ML-r2SCAN with HSE06 band edges gives B_N in ZrBaN2 in No. 129 (remark: further charges may be stable) a (0/−) acceptor level below the conduction band of 0.54 eV.

ML-r2SCAN+rVV10 with HSE06 band edges gives Sb_Te in gallium telluride in No. 12 (remark: further charges may be stable) a (0/−) acceptor level below the conduction band of 1.60 eV.

ML-r2SCAN with HSE06 band edges predicts that N on O's site in YSc3O6 in P21/m (remark: further charges may be stable) has a (0/−) acceptor level below the conduction band of 2.42 eV.

ML-r2SCAN with HSE06 band edges predicts that Al on Si's site in Fe2TiSi in Fm-3m (remark: further charges may be stable) has a (0/−) acceptor level below the conduction band of 1.85 eV.

ML-r2SCAN+rVV10 with HSE06 band edges predicts that v_Mg in Zn2MgTe3 in No. 36 (remark: further charges may be stable) has a (0/−) acceptor level below the conduction band of 2.25 eV.

ML-r2SCAN with HSE06 band edges predicts that Se_Cd in CdSiAsP in No. 24 (remark: further charges may be stable) has a (0/−) acceptor level below the conduction band of 0.66 eV.

ML-r2SCAN with HSE06 band edges gives Ni on Mo's site in Sr2CaMoO6 in P21/c (remark: further charges may be stable) a (0/−) acceptor level below the conduction band of 2.46 eV.

ML-HSE06 predicts that Sn_As in beta-LiAsSe2 (remark: further charges may be stable) has a (0/−) acceptor level below the conduction band of 0.53 eV.